ML-r²SCAN+D3 predicts that a-Ga10Ge35Se44Te11 (remark: a learned potential made the glass) has an estimated Eg excluding tail states of 1.46 eV.
ML-r2SCAN meta-GGA gives a-Si0.66Ti0.26La0.08OxNy (N/(N+O) = 0.4) (remark: a learned potential made the glass) an estimated band gap including tail states of 2.02 eV.
ML-r²SCAN+D3 gives a-As14Ga14Ge38S34 (remark: a learned potential made the glass) an estimated Eg excluding tail states of 1.47 eV.
ML-HSE06 hybrid DFT predicts that a-As26Ga40S17Se17 (remark: a learned potential made the glass) has an estimated Eg excluding tail states of 2.31 eV.
ML-r2SCAN meta-GGA predicts that amorphous Si83Sc11Ti6 oxide (remark: a learned potential made the glass) has an estimated band gap including tail states of 3.80 eV.
ML-r2SCAN meta-GGA gives a-Si0.53Y0.24La0.23OxNy (N/(N+O) = 0.09) (remark: a learned potential made the glass) an estimated band gap including tail states of 3.92 eV.
ML-HSE06 hybrid DFT predicts that a-Si0.49La0.42Ti0.09OxNy (N/(N+O) = 0.12) (remark: a learned potential made the glass) has an estimated band gap including tail states of 4.17 eV.
ML-r2SCAN meta-GGA gives a-Si0.65Sr0.23Y0.12OxNy (N/(N+O) = 0.05) (remark: a learned potential made the glass) an estimated band gap including tail states of 4.05 eV.
ML-HSE06 hybrid DFT gives a-Sr0.53Si0.28Al0.19OxNy (N/(N+O) = 0.15) (remark: a learned potential made the glass) an estimated band gap including tail states of 3.83 eV.
ML-HSE06 hybrid DFT gives amorphous Si51La44Sr5 oxynitride with 15% N (remark: a learned potential made the glass) an estimated band gap including tail states of 4.65 eV.
ML-r²SCAN+D3 gives amorphous S40Ga60 (remark: a learned potential made the glass) an estimated Eg excluding tail states of 1.97 eV.
ML-HSE06 hybrid DFT predicts that a-As7Ge24S53Te16 (remark: a learned potential made the glass) has an estimated Eg excluding tail states of 2.34 eV.